crystal & space group & functional & refractive index at 589 nm (across c) \\
\hline
Ba6N3BrF2 & P-3m1 & ML-r2SCAN+rVV10 shifted to the HSE06 gap & 2.44 \\
GdInO$_{3}$ (gadolinium indate) & No. 167 & ML-r2SCAN shifted to the HSE06 gap & 2.08 \\